Within ML-r²SCAN, tetragonal intermetallic Rh4Ni3Mg in I4/mmm is found to have a room-temperature resistivity of 16.1 micro-ohm cm.

the amorphous Y0.8Ta0.2O1.7/GaN insulator-semiconductor interface was studied in ML-r2SCAN with hybrid band edges (remark: a learned potential made the glass; this method failed a lab check), where its conduction-edge offset (Y0.8Ta0.2O1.7 relative to GaN) equals 1.55 eV.

a Na (110) [Im-3m] contact on BaMg2Sb2 (0001) [P-3m1], coincidence cell 2 was studied in ML-r2SCAN+rVV10 with HSE06 band edges (remark: this method failed a lab check), where its n-type Schottky barrier equals 0.15 eV.

Ni (001) on top of ZrSi (111) was studied in ML-r2SCAN+rVV10 (remark: this method failed a lab check), where its interfacial work of separation equals 4.17 J/m².

Mn vacancy in MnNbO3 in C2/m was studied in ML-r2SCAN with HSE06 band edges (remark: further charges may be stable), where its E(0/-) - E_VBM equals 0.66 eV.

triclinic Na6CaGd2O8 (sodium calcium gadolinium oxide) in P-1 was studied in ML-r2SCANh, where its ε∞ equals 3.11.

Within ML-r²SCAN, triclinic intermetallic AlV12Zn2Cu in P-1 is found to have a plasma energy ħω_p of 2.03 eV.

Within ML-r²SCAN, the orthorhombic Al3MgP3S(010) surface in Pmn21 is found to have an ionization potential (IP) of 5.61 eV.